According to ML-r2SCAN with hybrid band edges, amorphous Si₀.₈Ta₀.₂O₂.₁ on a GaN substrate (remark: a learned potential made the glass; this method failed a lab check) has an electron barrier of 2.8 eV.
At the ML-r2SCAN with hybrid band edges level, amorphous Hf₀.₆Si₀.₄O₁.₂₂N₀.₅₂ on an In₂AsP substrate (remark: a learned potential made the glass; this method failed a lab check) shows an electron barrier of 2.9 eV.
According to ML-r2SCAN with hybrid band edges, amorphous Mg₀.₈Ga₀.₂O₁.₁ on a SiGe₃ substrate (remark: a learned potential made the glass; this method failed a lab check) has an electron barrier of 1.5 eV.
According to ML-r2SCAN with hybrid band edges, amorphous Al₀.₈Ga₀.₂O₁.₂₉N₀.₁₄ on a Si₃Ge substrate (remark: a learned potential made the glass; this method failed a lab check) has an electron barrier of 1.1 eV.
According to ML-r2SCAN with hybrid band edges, amorphous Mg0.6Hf0.4O1.4 on GaAs (remark: a learned potential made the glass; this method failed a lab check) has an electron barrier of 2.0 eV.
At the ML-r2SCAN with hybrid band edges level, amorphous Hf₀.₈Al₀.₂O₁.₃₈N₀.₃₅ on a GaN substrate (remark: a learned potential made the glass; this method failed a lab check) shows an electron barrier of 1.4 eV.
According to ML-r2SCAN with hybrid band edges, amorphous Sr0.8Zr0.2O1.2 on InAs (remark: a learned potential made the glass; this method failed a lab check) has an electron barrier of 2.8 eV.
At the ML-r2SCAN with hybrid band edges level, amorphous Hf0.9Ti0.1O2 on GaN (remark: a learned potential made the glass; this method failed a lab check) shows an electron barrier of 1.5 eV.